Machine-learning estimates, not calculations

ML-estimated HSE06 run on zinc-blende GaAs [F-43m], B on Ga's site next to Li on Ga's site (remark: shallow levels aren't counted) finished: (-1/-2) level's depth below the conduction band minimum = 0.99 eV
ML-estimated HSE06 run on hafnium dioxide [Pca21, #29], N_O–Fe_i finished: E_bind (N_O^{+3} + Fe_i^{+3} -> (N_O-Fe_i)^{+6}, isolated defects minus complex) = -0.94 eV